Neural-network predictions for known or invented materials (not first-principles results)

With ML-DFT-PBEsol, we obtain for orthorhombic Nb3GeC (space group No. 63) a phonon-limited resistivity at 300 K of 39.0 μΩ cm.
Calculations on a film of a-TiO1.71N0.19 on Ge with ML-r²SCAN with hybrid band edges (remark: a learned potential made the glass; this method failed a lab check) yield an electron barrier of 0.91 eV.
Calculations on orthorhombic ZnCaS2 (space group No. 62) with ML-DD-r²SCANH with spin-orbit coupling yield a predicted band gap of 4.06 eV.
Calculations on glassy (Al₂O₃)₀.₂₉(WO₃)₀.₃₂₃(SiO₂)₀.₂₁₉(ZrO₂)₀.₁₆₈ with ML-r²SCAN with HSE06's shift (remark: a learned potential made the glass; this method failed a lab check) yield a predicted Tauc gap of 4.42 eV.
Calculations on an Al (111) contact to GaGeTe (0001) with ML-r²SCAN+rVV10 with HSE06 band edges (remark: this method failed a lab check) yield an electron barrier of 0.27 eV.
With ML-DFT (r2SCAN), we obtain for monoclinic Sc3O5 (space group No. 12) an electron effective mass of 2.33 electron masses.
With ML-r²SCAN+rVV10 with HSE06 band edges, we obtain for the Sb_Se defect in tetragonal ZnCd2MgSe4 (space group No. 82) (in the growth regime where the defect forms most readily) (remark: further charges may be stable) a formation energy with Fermi level in mid gap of 1.45 eV.
Calculations on amorphous Ta61Si26Bi13 oxide with ML-r²SCAN with HSE06's shift (remark: a learned potential made the glass; this method failed a lab check) yield a predicted Tauc gap of 4.67 eV.
Calculations on Tb migration by the vacancy mechanism in TbMo6Se8 (space group R-3) (charge: 3, path: the easiest) with ML-HSE06 on a learned potential's paths yield a migration barrier of 1.62 eV.
With ML-r²SCAN+rVV10, we obtain for amorphous Sn52Si24W15Ni9 oxide (remark: a learned potential made the glass) a Young's modulus of 84 GPa.
With ML-r²SCAN+rVV10 with HSE06 band edges, we obtain for Au(001) on Ti-ended CaTiO3(010) (orthorhombic perovskite structure) an electron barrier of 0.86 eV.
Calculations on orthorhombic NiKAsO4 (space group No. 62) with ML-r²SCAN+U yield a shear modulus of 42.2 GPa.
Calculations on rhombohedral Y4N3(01-15) surface (space group No. 166) with ML-r²SCAN+D4 yield a work function of 2.56 eV.
Calculations on a-Zn0.55Si0.3La0.15O1.375 with ML-r²SCAN+rVV10 (remark: a learned potential made the glass) yield a Young's modulus of 81 GPa.
Calculations on BaCr2ZnF8 (space group P-1) with ML-hybrid DFT (HSE06) yield a predicted band gap of 3.88 eV.
With ML-DFT (r2SCAN), we obtain for monoclinic MoKO3F (space group No. 11) an electron effective mass of 3.6 electron masses.